Approximate values from a learned model for possibly hypothetical materials.

Compound & Symmetry & Case & Method & Remark & Result \\
\hline
K₂Cd₄MnO₄(ClO₄)(OH)₈ & P1̄, No. 2 & - & ML-r2SCAN & - & formation energy from the elements -1.1 eV per atom \\
LaPO₄(010)–Zn(0001) interface & - & - & ML-r2SCAN+rVV10 & this method failed a lab check & W_sep 0.4 J/m2 \\
platinum tin oxide (PtSnO₄) & P2/c, No. 13 & - & ML-r2SCAN+rVV10 & - & bulk elastic modulus 224 GPa \\
holmium gallium aluminum silicide (Ho₃Ga₃AlSi₂) & Cmc2₁, No. 36 & (203) facet & ML-r2SCAN & - & surface energy per unit area 1.1 J/m2 \\
RbNbO3 & P3m1 & - & ML-HSE06 & - & predicted energy band gap 4.2 eV \\
Ca4Y2Ga3Ni6 & C2/c & - & ML-r2SCAN & - & modulus of rigidity 29 GPa \\
amorphous Fe81B14Nb5 & - & - & ML-r2SCAN & a learned potential made the glass; the modulus is about 15% above a fully relaxed glass's & Young modulus 159 GPa \\
Nb₂O₅(100)–Al(111) interface & - & - & ML-r2SCAN+rVV10 & this method failed a lab check & W_sep 1.2 J/m2 \\
NdMgH₃Au₂C₃O₁₀ (112̄0) surface & R3m, No. 160 & from the bulk band edges & ML-HSE06 & 4f levels left out & valence band maximum below the vacuum level 6.3 eV \\
barium ferroniobate (110) surface & Fm3̄m, No. 225 & from the bulk band edges & ML-r2SCAN & - & valence band maximum below the vacuum level 6.3 eV \\
iron zinc nitride (Fe₄Zn₂N) & Cmmm, No. 65 & - & ML-r2SCAN & - & formation energy from the elements 0.0 eV per atom \\
Sr9Th2Bi12Sb6O42 & P-1 & neutral O vacancy, O-rich & ML-r2SCAN & - & formation enthalpy 2.9 eV \\